Surrogate-model predictions

ML-predicted r²SCAN+rVV10 predicts that the rutile-structured SnO2(110)–Pt(001) interface (remark: this method failed a lab check: a work of adhesion's change between two substrates) has an ideal work of separation of 1.73 J/m2.
ML-predicted r²SCAN+rVV10 predicts that P63/mmc Mg(10-10) on Pnma BaCu2Se2(101) (remark: this method failed a lab check: work of separation) has an ideal work of separation of 1.22 J/m2.
ML-predicted r²SCAN+rVV10 gives a SrNbO3(101) (Pnma)/TiAlN2(110) (P4/mmm) [rock salt (100)] stack an ideal work of separation of 3.49 J/m2.
ML-predicted r²SCAN+rVV10 predicts that Pm-3m FeNi3(110) on I4/mmm Th2N2Te(103) (remark: this method failed a lab check: work of separation) has an ideal work of separation of 1.97 J/m2.
ML-predicted r²SCAN+rVV10 predicts that Fd-3m NdPt2(110) on R-3m NaInS2(10-14) (remark: this method failed a lab check: work of separation) has an ideal work of separation of 1.47 J/m2.
ML-predicted r²SCAN+rVV10 gives Pm-3m NiAl(110) on Ima2 Sr2In2O5(100) (remark: this method failed a lab check: work of separation) an ideal work of separation of 2.42 J/m2.
ML-predicted r²SCAN+rVV10 predicts that a CuInO2(11-20) (R-3m)/MgH2(110) (P42/mnm) stack has an ideal work of separation of 1.09 J/m2.
ML-predicted r²SCAN+rVV10 predicts that a CuTe(001) (Pmmn)/LaSF(001) (P4/nmm) stack (remark: this method failed a lab check: work of separation) has an ideal work of separation of 0.36 J/m2.
ML-predicted r²SCAN+rVV10 gives a BeO(10-10) (P63mc)/AlP(110) (F-43m) stack an ideal work of separation of 0.43 J/m2.
ML-predicted r²SCAN+rVV10 gives a Nb2Se(001) (C2/m)/K2PtCl4(001) (P4/mmm) stack (remark: this method failed a lab check: work of separation) an ideal work of separation of 0.58 J/m2.
ML-predicted r²SCAN+rVV10 predicts that a TiAlN2(110) (P4/mmm) [rock salt (100)]/Fe(110) (Im-3m) stack has an ideal work of separation of 2.44 J/m2.
ML-predicted r²SCAN+rVV10 gives Pm-3m HfRu(100) on P-4m2 CdZnTe2(100) [zincblende (110)] (remark: this method failed a lab check: work of separation) an ideal work of separation of 2.18 J/m2.
ML-predicted r²SCAN+rVV10 gives a HoHg(111) (Pm-3m)/NbSe2(0001) (P63/mmc) stack an ideal work of separation of 2.27 J/m2.
ML-predicted r²SCAN+rVV10 gives a W2C(010) (Pbcn)/TmMg(110) (Pm-3m) stack an ideal work of separation of 3.92 J/m2.
ML-predicted r²SCAN+rVV10 predicts that a Nb5Te4(110) (I4/m)/HfSi2(010) (Cmcm) stack has an ideal work of separation of 1.91 J/m2.
ML-predicted r²SCAN+rVV10 predicts that a BaAg2(011) (Imma)/NaBr(100) (Fm-3m) stack (remark: this method failed a lab check: work of separation) has an ideal work of separation of 0.4 J/m2.
ML-predicted r²SCAN+rVV10 gives C2/m Ni3Sn4(001) on Fm-3m Ag(110) an ideal work of separation of 1.78 J/m2.
ML-predicted r²SCAN+rVV10 predicts that P-6m2 WC(10-11) on P21/c Ca3WO6(010) (remark: this method failed a lab check: work of separation) has an ideal work of separation of 2.1 J/m2.
ML-predicted r²SCAN+rVV10 gives an Yb(111) (Fm-3m)/Zr5Si3(10-10) (P63/mcm) stack an ideal work of separation of 2.22 J/m2.
ML-predicted r²SCAN+rVV10 gives C2/m NbSb2(001) on Fm-3m Au(111) an ideal work of separation of 2.4 J/m2.
ML-predicted r²SCAN+rVV10 predicts that R-3m MoB2(10-14) on P2/c ScNbO4(11-1) (remark: this method failed a lab check: work of separation) has an ideal work of separation of 1.47 J/m2.
ML-predicted r²SCAN+rVV10 predicts that Au(001) on SiC(11−20) (4H structure) (remark: this method failed its lab check) has an ideal work of separation of 2.33 J/m2.
ML-predicted r²SCAN+rVV10 gives an Au(100) (Fm-3m)/NdS2(100) (P21/c) stack (remark: this method failed a lab check: work of separation) an ideal work of separation of 1.1 J/m2.
ML-predicted r²SCAN+rVV10 gives a NbN(10-10) (P-6m2)/KAuO2(010) (Pmmm) stack (remark: this method failed a lab check: work of separation) an ideal work of separation of 0.45 J/m2.